Every entry in this file is a machine-learned estimate of what the listed functional would return, not a calculated or measured result. Some random noise has been added.

System: Sn on the Si sublattice in the interfacial region of nickel germanide/silicon(110) (remark: an idealized interface); functional: ML-estimated DFT (r2SCAN); interface segregation energy (referenced to the dopant inside the semiconductor, negative if the best interface site attracts it): -0.26 eV.
With ML-estimated r2SCAN+rVV10, the relaxed separation energy per unit area for indium(101) on nickel disilicide (110) (fluorite type) with S at a coverage of 0.50 ML between them (remark: this method has passed no lab check, and failed one on pairs that react) is 1.2 J m⁻².
According to ML-estimated hybrid DFT (HSE06), the binding energy (positive if they attract) (between neutral defects) for a Ge–Mn defect pair (Ge_{C}–Mnᵢ) in diamond (carbon) equals 1.30 eV.
For reference, the ML-estimated DFT (r2SCAN) interfacial work of separation (both surfaces relaxed, impurity retained by the one that binds it more strongly) for an interface holding 9.9 atoms of P per square nanometre between rhenium(0001) and molybdenum dioxide (010) (tugarinovite type) (remark: not checked against measurements) is about 0.03 J m⁻².
For a film of copper(001) on dimolybdenum nitride (001) (anti-anatase type) with F at a coverage of 0.92 ML at the interface (remark: not checked against measurements), the relaxed film-substrate work of separation expected from ML-estimated DFT (r2SCAN) is 1.5 J m⁻².
ML-estimated hybrid DFT (HSE06) | the complex formed by a substitutional nickel impurity and a substitutional magnesium impurity in diamond-cubic germanium (Fd$\bar{3}$m) | E$_{b}$ (energy released on pairing) for neutral defects | 1.21 eV
For nickel monoaluminide (110) bonded to tantalum nitride (110) (rock salt structure) with B at 3.7 atoms per nm² in between (remark: this method has passed no lab check, and failed one on pairs that react), we find the ML-estimated r2SCAN+rVV10 relaxed separation energy per unit area to be 3.52 J m⁻².
The ML-estimated DFT (r2SCAN) segregation energy (minimum dopant energy over interface sites minus its energy within the semiconductor) for the triiron silicide/silicon(111) interface with an extra Ni atom between lattice sites (remark: an idealized interface) is about -2.12 eV.
Within ML-estimated DFT (r2SCAN), the dopant segregation energy (best interface site relative to the semiconductor interior, negative if the interface is preferred) for a single N atom replacing Ge at the junction of Sc0.9Si0.1O1.55 and germanium(001) (remark: an idealized interface; a learned potential made the glass) comes to -1.3 eV.
ML-estimated hybrid DFT (HSE06) binding energy (neutral pair from neutral constituents, positive means attraction) for the bromine-palladium pair (Br_S–Pd_i) in tungstenite (WS2) (P63/mmc, #194): about 0.4 eV.
For reference, the ML-estimated DFT (r2SCAN) relaxed work of adhesion for a layer of Pt3Sn(111) on a substrate of O-terminated PdCoO2(0001) (delafossite type) with O at 9.0 atoms per nm² sandwiched between them (remark: not checked against measurements) is 0.7 J m⁻².
What does ML-estimated hybrid DFT (HSE06) give for the pairing energy (neutral pair from neutral constituents, positive means attraction) of interstitial W neighboring an O interstitial in bromellite (BeO)? 5.9 eV.
Q: What is the ML-estimated r2SCAN+rVV10 relaxed adhesion energy (work per area to split the interface, minimized over which surface keeps the impurity) for an interface holding 6.8e14 atoms/cm² of Ti between niobium(110) and molybdenum dioxide (010) (tugarinovite type) (remark: this method has passed no lab check, and failed one on pairs that react)? A: 3.2 J m⁻².
Turning to the Cu_Si–Fe_Ge pair in zinc blende Si0.5Ge0.5 (compositionally ordered alloy), the ML-estimated hybrid DFT (HSE06) binding energy (positive if they attract) (between neutral defects) amounts to about 0.4 eV.
